Surrogate-model predictions

orthorhombic YSi(111) grown on hexagonal Pt2Si3(0001)
functional: ML-predicted r²SCAN+rVV10
ideal work of separation: 2.6 J m-2

P63/mmc Mg(0001) on I4/mcm CsN3(110)
functional: ML-predicted r²SCAN+rVV10
remark: this method failed a lab check: work of separation
ideal work of separation: 0.1 J m-2

cubic Fe(110) grown on cubic SiGe(110)
functional: ML-predicted r²SCAN+rVV10
remark: this method failed a lab check: work of separation
ideal work of separation: 3.1 J m-2

TiAl(101) coating on SrMoO4(001)
functional: ML-predicted r²SCAN+rVV10
remark: this method failed a lab check: a work of adhesion's change between two substrates
ideal work of separation: 1.4 J m-2